VB contact on BAs(001); ML-r2SCAN; interfacial energy σ: 2.42 J m⁻²
CaS(100) with a Cu$_{2}$SnTe$_{3}$(010) overlayer; ML-r²SCAN+rVV10 with HSE06 band edges (remark: this method failed a lab check); electron barrier height: 1.87 eV
CoGa$_{5}$Al$_{6}$W$_{3}$O$_{24}$ [Cm]; ML-r2SCAN; predicted bandgap energy: 0.96 eV
Ru(0001)/YOF(0001) (rhombohedral oxyfluoride structure); ML-r²SCAN+rVV10 with HSE06 band edges; electron barrier height: 3.09 eV
Ti2SiN4 [P21/c]; ML-r²SCAN+rVV10; compression modulus: 210 GPa
Fm-3m Pt(110) on Cmcm Ta3N5(001); ML-r²SCAN+rVV10 (remark: this method failed a lab check); work per unit area to separate the interface into two free surfaces: 2.86 J m⁻²
Na$_{2}$CaMg$_{5}$Ta$_{2}$P$_{6}$O$_{4}$ [Pc]; ML-r2SCAN; static ε$_{r}$: 15.4
AgNiSbS$_{3}$ [P2$_{1}$2$_{1}$2$_{1}$], O at the S position; ML-HSE06 (remark: further charges may be stable); acceptor ionization energy (1-/0): 1.49 eV